| formula | symmetry | case | functional | conduction band minimum below the vacuum level [eV] |
|---|---|---|---|---|
| Ni4O5 | Cmcm | (001) surface, from the bulk band edges | ML-r2SCAN+U | 4.90 |